Surrogate-model predictions

Calculations on Pm-3m SrTl(100)/Pbam Ru5Si3(010) with surrogate r2SCAN+rVV10 yield a separation work of 2.54 J m⁻².
With surrogate r2SCAN+rVV10, we obtain for Pm-3m YZn(111) on Fm-3m Ni(111) a separation work of 3.6 J m⁻².
Calculations on P6_3/mmc Ho(0001)/Pnma Ir2Si(010) with surrogate r2SCAN+rVV10 yield a separation work of 4.37 J m⁻².
With surrogate r2SCAN+rVV10, we obtain for R-3c LaCuO3(11-20)/P6_3mc Ru7B3(11-20) a separation work of 3.47 J m⁻².
With surrogate r2SCAN+rVV10, we obtain for Pm-3m PrCd(100) on Fm-3m Al(111) a separation work of 2.07 J m⁻².
With surrogate r2SCAN+rVV10, we obtain for Im-3m Mo(110)/P-31c Ti6O(10-10) a separation work of 4.38 J m⁻².
Calculations on Cmcm ZrSi(010)/Cmc2_1 K2Se3(010) with surrogate r2SCAN+rVV10 (remark: this method failed a lab check: work of separation) yield a separation work of 1.5 J m⁻².
With surrogate r2SCAN+rVV10, we obtain for P6_3/mmc Pt2Si3(0001)/R-3m MgCN2(01-12) (remark: this method failed a lab check: work of separation) a separation work of 0.79 J m⁻².
Calculations on Pnma Na2S5(001)/R-3 MnTiO3(10-14) with surrogate r2SCAN+rVV10 yield a separation work of 0.75 J m⁻².
Calculations on Pm-3m ThRh3(110) on Fm-3m Ag(111) with surrogate r2SCAN+rVV10 yield a separation work of 2.74 J m⁻².
With surrogate r2SCAN+rVV10, we obtain for Pnma Ca2Si(001)/R-3c AlF3(01-12) a separation work of 0.77 J m⁻².
Calculations on Pm-3m YAg(111)/Im-3m W(111) with surrogate r2SCAN+rVV10 yield a separation work of 3.33 J m⁻².